Output of a DFT surrogate for known or invented materials (not calculations)

formula & space group & theory & conduction-band spin-splitting constant α [eV Å] \\
\hline
Y3Cl11 & I41/a & ML-r²SCAN with spin–orbit coupling & 0.0000 \\
Zn$_{4}$As$_{2}$O$_{9}$ & P$\bar{3}$c1 & ML-r²SCAN with spin–orbit coupling & 0.0000 \\